These calculated values have been blurred a little, so none is exact.

The valence band step from the second layer to the first layer that approximate dielectric-dependent hybrid+SOC assigns to the interface of KNb<sub>0.75</sub>Ta<sub>0.25</sub>O<sub>3</sub> with lead titanate on KTa<sub>0.25</sub>Nb<sub>0.75</sub>O<sub>3</sub>(001) is -1.22 eV.
In this work, the valence band step from the second layer to the first layer for the interface of Cd<sub>0.6875</sub>Zn<sub>0.3125</sub>Se with Mg<sub>0.75</sub>Zn<sub>0.25</sub>Se on InP(001) at the approximate HSE06+SOC level is about 0.8 eV.
For the interface of silicon with Ge<sub>0.4375</sub>Si<sub>0.5625</sub> on Si(001), we find the approximate HSE06+SOC valence band step from the second layer to the first layer to be about -0.34 eV.
When the interface of Hg<sub>0.1875</sub>Mg<sub>0.8125</sub>S<sub>0.3125</sub>Se<sub>0.6875</sub> with Zn<sub>0.5625</sub>Mg<sub>0.4375</sub>S<sub>0.4375</sub>Te<sub>0.5625</sub> on Zn<sub>0.125</sub>Mg<sub>0.875</sub>Se(001) is treated with approximate HSE06+SOC, the valence band step from the second layer to the first layer is -0.9 eV.
The approximate dielectric-dependent hybrid+SOC prediction for the valence band step from the second layer to the first layer of the interface of Ba<sub>0.5</sub>Pb<sub>0.5</sub>Hf<sub>0.5</sub>Ti<sub>0.5</sub>O<sub>3</sub> with strontium stannate on K<sub>0.5</sub>Na<sub>0.5</sub>NbO<sub>3</sub>(001) is 1.67 eV.
Evaluating the valence band step from the second layer to the first layer for the interface of Mg<sub>0.0625</sub>Zn<sub>0.9375</sub>Te with AlSb<sub>0.8125</sub>As<sub>0.1875</sub> on AlAs<sub>0.1875</sub>Sb<sub>0.8125</sub>(110) with approximate HSE06+SOC gives -0.49 eV.
Based on approximate HSE06+SOC, the valence band step from the second layer to the first layer for Zn0.875Cd0.125Se/ZnS0.4375Te0.5625 on Zn0.875Cd0.125Se(001) is estimated at -0.6 eV.
